Surrogate-model predictions

{"formula": "P213 PdGa(100) on I-4 Cu2ZnSnS4(001)", "xc": "ML-r2SCAN+rVV10", "remark": "this method failed a lab check: work of separation", "interfacial work of separation [J/m2]": 1.15}
{"formula": "Sn(101)/AgScSe2(0001) junction", "xc": "ML-r2SCAN+rVV10", "remark": "this method failed a lab check: work of separation", "interfacial work of separation [J/m2]": 1.12}
{"formula": "Ta(110)/CoCr2O4(110) junction", "xc": "ML-r2SCAN+rVV10", "remark": "this method failed a lab check: work of separation", "interfacial work of separation [J/m2]": 3.55}
{"formula": "LiC(101)/RbYS2(10-11) junction", "xc": "ML-r2SCAN+rVV10", "interfacial work of separation [J/m2]": 0.41}
{"formula": "Fm-3m TiN(100) on R-3m NaInSe2(01-12)", "xc": "ML-r2SCAN+rVV10", "remark": "this method failed a lab check: work of separation", "interfacial work of separation [J/m2]": 0.54}
{"formula": "LaCd(110)/InSe(0001) [P-6m2] junction", "xc": "ML-r2SCAN+rVV10", "remark": "this method failed a lab check: work of separation", "interfacial work of separation [J/m2]": 1.14}
{"formula": "TiB(001)/Al(110) junction", "xc": "ML-r2SCAN+rVV10", "interfacial work of separation [J/m2]": 3.37}
{"formula": "Ba(110) deposited on YB-terminated YB2(11−21) (aluminium diboride type)", "xc": "ML-r2SCAN+rVV10", "remark": "this method has passed no lab check, and failed one on pairs that react", "interfacial work of separation [J/m2]": 1.72}
{"formula": "β-W(110)/Co2Si(001) junction", "xc": "ML-r2SCAN+rVV10", "interfacial work of separation [J/m2]": 5.2}
{"formula": "bcc W(110)/NdPO4(010) junction", "xc": "ML-r2SCAN+rVV10", "remark": "this method failed a lab check: work of separation", "interfacial work of separation [J/m2]": 1.2}
{"formula": "Fd-3m YPt2(100) on Fd-3m LaPt2(100)", "xc": "ML-r2SCAN+rVV10", "interfacial work of separation [J/m2]": 3.96}
{"formula": "YCu5(0001)/Pt3Si(11-1) junction", "xc": "ML-r2SCAN+rVV10", "interfacial work of separation [J/m2]": 3.87}
{"formula": "CuZn(110) deposited on Ca-terminated CaZrO3(010) (orthorhombic perovskite type)", "xc": "ML-r2SCAN+rVV10", "remark": "this method failed a lab check: a work of adhesion's change between two substrates", "interfacial work of separation [J/m2]": 1.01}
{"formula": "Pnnm In4Te3(010) on F-43m GaN(110)", "xc": "ML-r2SCAN+rVV10", "interfacial work of separation [J/m2]": 0.65}
{"formula": "Fm-3m MgO(100) on P42/mnm FeGa3(101)", "xc": "ML-r2SCAN+rVV10", "interfacial work of separation [J/m2]": 0.64}
{"formula": "AlAs(111)A/SrZn2P2(0001) junction", "xc": "ML-r2SCAN+rVV10", "interfacial work of separation [J/m2]": 1.33}